Estimated by a model fitted to DFT

Compound; Space group; Case; Theory; Migration barrier [eV]
silicon carbide; F-43m, #216; vacancy-mediated sulfur diffusion on the silicon sublattice, 3C, q = -2; ML-predicted DFT-HSE06; 4.53
alumina; C2/m, #12; vacancy-mediated tellurium diffusion on the oxygen sublattice, θ-phase, q = +2; surrogate DFT-r2SCAN; 3.07